# Surrogate-model predictions for known or invented materials

We ran ML-r2SCAN meta-GGA on rhombohedral Ca₃Ir₂O₉ (R-3c, No. 167) (remark: without LO-TO splitting) and found that its highest zone-center phonon frequency is 775 cm⁻¹. When (N2H6)Cl2 (Pa-3) is calculated with ML-r2SCAN+rVV10 (remark: without LO-TO splitting), the highest zone-center phonon frequency is 3520 cm⁻¹.